- monoclinic Lu2K7P5O19 (P21/m), T/K = 300: ML-r2SCAN κ_lat without phonon-isotope scattering 0.83 W/m-K
- monoclinic ArSe2 (P2): ML-r2SCAN+rVV10 isotropic average of the lattice thermal conductivity tensor at 300 K without isotopic disorder (phonon Boltzmann equation, r2SCAN meta-GGA) 0.98 W/m-K
- YSb3Se6 (P21/m), at 300 K: ML-r2SCAN+rVV10 κ_lat without phonon-isotope scattering 1.11 W/m-K
- rhombohedral Be3MgS4 (R3m): ML-r2SCAN+rVV10 isotropic average of the lattice thermal conductivity tensor at 300 K without isotopic disorder (phonon Boltzmann equation, r2SCAN meta-GGA) 29.8 W/m-K
- trigonal Hg4CdMgSeS5 (P3m1), temperature: 300: ML-r2SCAN isotropic average of the lattice thermal conductivity tensor at 300 K without isotopic disorder (phonon Boltzmann equation, r2SCAN meta-GGA) 0.73 W/m-K
- trigonal HgRb2C2 (P-3m1): ML-r2SCAN isotropic average of the lattice thermal conductivity tensor at 300 K without isotopic disorder (phonon Boltzmann equation, r2SCAN meta-GGA) 2.36 W/m-K
- tetragonal Ti3ZrBa4O12 (I4mm), T/K = 300: ML-r2SCAN κ_lat without phonon-isotope scattering 4.2 W/m-K
- Cd3HgMo2S8 (F-43m), at 300 K: ML-r2SCAN κ_lat without phonon-isotope scattering 1.03 W/m-K
- triclinic C18H20N4NiO6 (P-1): ML-r2SCAN isotropic average of the lattice thermal conductivity tensor at 300 K without isotopic disorder (phonon Boltzmann equation, r2SCAN meta-GGA) 1.98 W/m-K
- monoclinic BaN3Cl (P21/m), T/K = 300: ML-r2SCAN κ_lat without phonon-isotope scattering 1.85 W/m-K
- orthorhombic GaAuBaSe3 (Pccn), T/K = 300: ML-r2SCAN κ_lat without phonon-isotope scattering 0.70 W/m-K
- hexagonal Ga3CoTb8 (P63mc), temperature: 300: ML-r2SCAN isotropic average of the lattice thermal conductivity tensor at 300 K without isotopic disorder (phonon Boltzmann equation, r2SCAN meta-GGA) 1.41 W/m-K
- ThIBr (Cm), temperature: 300: ML-r2SCAN+rVV10 isotropic average of the lattice thermal conductivity tensor at 300 K without isotopic disorder (phonon Boltzmann equation, r2SCAN meta-GGA) 3.5 W/m-K
- monoclinic BiTa6PO19 (C2/c): ML-r2SCAN isotropic average of the lattice thermal conductivity tensor at 300 K without isotopic disorder (phonon Boltzmann equation, r2SCAN meta-GGA) 2.16 W/m-K
- orthorhombic Al2Mn3K2Te6S (Pmm2): ML-r2SCAN isotropic average of the lattice thermal conductivity tensor at 300 K without isotopic disorder (phonon Boltzmann equation, r2SCAN meta-GGA) 0.72 W/m-K
- AlAgPdF10 (C2/m), at 300 K: ML-r2SCAN κ_lat without phonon-isotope scattering 3.4 W/m-K